As<sub>21</sub>Sb<sub>22</sub>Se<sub>13</sub>S<sub>44</sub> glass / ML-r2SCAN+D3 (remark: a learned potential made the glass) / predicted band gap excluding tail states: 1.75 eV